# Estimates from a network trained on simulations

Rb4GeP2S8 (P-1) / ML-r2SCAN+rVV10 shifted to the HSE06 gap / refractive index at 589 nm: 2.1
Bi3Te4O10F5 (C2/m) / ML-r2SCAN+rVV10 shifted to the HSE06 gap / refractive index at 589 nm: 2.1
CdIn<sub>4</sub>C<sub>4</sub>H<sub>10</sub>F<sub>12</sub> (No. 160) / ML-r2SCAN shifted to the HSE06 gap / refractive index at 589 nm: 1.7
BiYSrBaO<sub>6</sub> (No. 216) / ML-r2SCAN shifted to the HSE06 gap + spin-orbit coupling / refractive index at 589 nm: 2.0
Mg6Te5S (C2/m) / ML-r2SCAN shifted to the HSE06 gap / refractive index at 589 nm: 3.0
RbFeLiBr<sub>4</sub> (No. 11) / ML-r2SCAN+U+rVV10 shifted to the HSE06 gap / refractive index at 589 nm: 1.8
Ni<sub>2</sub>CoFe<sub>8</sub>Zn<sub>3</sub>O<sub>19</sub> (No. 115) / ML-r2SCAN+U shifted to the HSE06 gap / refractive index at 589 nm: 2.4
WMo3Te4Se4 (P3m1) / ML-r2SCAN shifted to the HSE06 gap + spin-orbit coupling / refractive index at 589 nm: 4.4
C<sub>8</sub>H<sub>8</sub>N<sub>2</sub>O<sub>4</sub>S<sub>2</sub> (No. 14) / ML-r2SCAN+rVV10 shifted to the HSE06 gap / refractive index at 589 nm: 1.9
Tl2Rb2MnO6 (C2/m) / ML-r2SCAN shifted to the HSE06 gap / refractive index at 589 nm: 2.3
Ca<sub>2</sub>GeSe<sub>3</sub> (No. 164) / ML-r2SCAN+rVV10 shifted to the HSE06 gap / refractive index at 589 nm: 3.2
Gd<sub>2</sub>NaF<sub>7</sub> (No. 166) / ML-r2SCAN shifted to the HSE06 gap / refractive index at 589 nm: 1.5